Formula; Space group; Theory; D(EF) [per eV per atom]
SrCu6Ir6; Immm; ML-r2SCAN; 0.625
LaTiFe3Co2P2; I-4m2; ML-r2SCAN; 0.599
LaLi5Ga7; Imm2; ML-r2SCAN; 0.235
HfZrCTe; P63mc; ML-r2SCAN; 0.192
FePdNiIr; F-43m; ML-r2SCAN; 0.579
Mg4Ti3Ca; I4/mmm; ML-r2SCAN; 0.451
YNi2Ge2; I4/mmm; ML-r2SCAN; 0.620
BaAgMg2; Cmcm; ML-r2SCAN; 0.592
Y3Al11; Immm; ML-r2SCAN; 0.306
La3Ce4As4P3; P63/mmc; ML-r2SCAN+rVV10; 0.614
HfTa5C3; P31m; ML-r2SCAN; 0.314
CaSr2Mg; P4/mmm; ML-r2SCAN; 1.13
Sc2NiAuGa4; Amm2; ML-r2SCAN; 0.246
Ca16Yb8Te21O3; P-3m1; ML-r2SCAN+rVV10; 0.307
Nd5InAg2BiSe8; C2/m; ML-r2SCAN; 0.138
Fe2NiSb; Pmmn; ML-r2SCAN; 0.588
Eu3Y3Ag2Ge3Pt3; R3m; ML-r2SCAN; 0.694
Ir6OsPdS16; Cm; ML-r2SCAN; 0.241
HoFe5B2; Immm; ML-r2SCAN; 0.347
Cr5NiRh6; Immm; ML-r2SCAN; 0.92
MnNi9Pt2; P4/mmm; ML-r2SCAN; 1.00
Yb3CeHf6Ti2S6O16; R-3m; ML-r2SCAN+rVV10; 0.436
ZrNb3S6; P6322; ML-r2SCAN; 0.113
Pd4RhBi2; P1; ML-r2SCAN; 0.499
Hf2RuIn; P4/mmm; ML-r2SCAN; 0.575
LaLuWB6; Pbam; ML-r2SCAN; 0.113
Mn4Nb4GaPd11; P4/mmm; ML-r2SCAN; 0.493
MgTa2SiNi3Pd9; Imma; ML-r2SCAN; 0.396
TbPd2Mn; Fm-3m; ML-r2SCAN; 0.514
KGaGeTe3; Cmcm; ML-r2SCAN+rVV10; 0.0388
Ga4Al13; P6/mmm; ML-r2SCAN; 0.375
Y4AgZnO; Cmcm; ML-r2SCAN; 0.629